Machine-learning estimates, not calculations

| Crystal | Symmetry | Case | Functional | Result |
|---|---|---|---|---|
| 4H-SiC | P6₃mc | interstitial vanadium atom next to an interstitial hydrogen atom | estimated HSE06 | binding energy (positive if they attract) (between neutral defects) 2.79 eV |
| monoclinic HfO2 | P21/c | nearest-neighbour configuration of Ta at a site normally held by Hf and an interstitial Fe atom | estimated HSE06 | association energy for Ta_Hf(+1) + Fe_i(+2) → Ta_Hf–Fe_i(+3) -0.3 eV |
| wurtzite GaN | - | 1NN complex of the Cr_i defect with the Zn-on-Ga substitution | ML-HSE06 | binding energy with pair and constituents neutral 3.43 eV |
| AlN | - | P_Al + V_Al complex in the -3 charge state, wurtzite | ML-estimated r2SCAN | kinetic barrier to long-range diffusion 3.07 eV |
| θ-Al2O3 | - | Y occupying one Al site directly beside the N_i defect | estimated HSE06 | binding energy evaluated at the conduction band's bottom 0.36 eV |
| monoclinic ZrO2 | P21/c | first-neighbour pair formed by substitutional Sr on the Zr site and the S_O substitutional defect | surrogate HSE06 | pair binding energy (S_O(+4) + Sr_Zr(0) → S_O–Sr_Zr(+4)) 2.93 eV |